These calculated values have been blurred a little, so none is exact

Compound	Space group	System	Functional	Remark	Result
hexagonal La2O3	-	complex of substitutional F on the O sublattice and N in place of one O atom	approximate HSE06	a level of F_O(0) may be missing	binding energy for all-neutral constituents 2.66 eV
β-Ga2O3	-	complex of an empty Ga lattice site and the S-on-O substitution at nearest-neighbour separation	approximate HSE06	S_O–v_Ga(+5) may not be converged; S_O–v_Ga can rearrange into a lower defect; S_O(+4) may not be converged; the host may rearrange around S_O(+4); v_Ga(+1) can rearrange into a lower defect; the host may rearrange around v_Ga(+1); v_Ga can rearrange into a lower defect	binding energy associated with S_O(+4) + v_Ga(+1) → S_O–v_Ga(+5) 7.02 eV
sapphire (Al2O3)	-	one Y atom in place of a host Al atom with substitutional Si on the Al site as its nearest neighbour	approximate HSE06	-	binding energy (positive if they attract) (between neutral defects) 0.14 eV
tetragonal SrTiO3	-	H interstitial beside Mg on the Ti site	approximate HSE06	sensitive to the host's soft mode; the perfect host can distort, which the reference lacks	binding energy (positive if they attract) (Mg_Ti(-2) + H_i(+1) → Mg_Ti–H_i(-1)) -0.19 eV
monoclinic HfO2	-	nearest-neighbour configuration of interstitial F and the Ti_Hf substitutional defect	approximate HSE06	Ti_Hf–F_i can rearrange into a lower defect; F_i can rearrange into a lower defect	binding energy (attraction positive) for Ti_Hf(0) + F_i(-1) → Ti_Hf–F_i(-1) -0.11 eV
baddeleyite (ZrO2)	-	Hf_Zr-Mg_Zr pair	approximate HSE06	the host may rearrange around Hf_Zr–Mg_Zr(+1); the host may rearrange around Mg_Zr(+1)	fixed-charge binding energy for Hf_Zr(0) + Mg_Zr(+1) → Hf_Zr–Mg_Zr(+1) 0 eV
rhombohedral LaAlO3	R-3c	Ca_La substitutional defect with the Al monovacancy as its nearest neighbour	approximate HSE06	the host may rearrange around Ca_La–v_Al(0)	binding energy, neutral complex from neutral partners 2.02 eV
HfZrO4	Pc	substitutional Si on the Hf sublattice beside a N atom occupying an O site, an ordered alloy	approximate HSE06	N_O–Si_Hf(+4) has rearranged away from the named sites	binding energy (attraction positive) for N_O(+4) + Si_Hf(0) → N_O–Si_Hf(+4) 2.98 eV
4H-SiC	P63mc	Si vacancy beside a Ga atom occupying a Si site	approximate HSE06	Ga_Si–v_Si can rearrange into a lower defect; v_Si can rearrange into a lower defect	binding energy (positive if they attract) (Ga_Si(-1) + v_Si(-2) → Ga_Si–v_Si(-3)) -0.61 eV
hexagonal BN	-	nearest-neighbor pair of a H atom at an interstitial site and a vacant N site	approximate HSE06	-	stabilization energy of the pair in v_N(+1) + H_i(-1) → v_N–H_i(0) 3.09 eV
cubic Y2O3	-	Ca replacing an Y atom paired with a vacant O site	approximate HSE06	-	binding energy for E_F pinned at mid-gap 0.79 eV
c-Si	-	Se on Si's site next to interstitial Ni	approximate HSE06	-	binding energy of the complex formed via Se_Si(0) + Ni_i(0) → Se_Si–Ni_i(0) 0.1 eV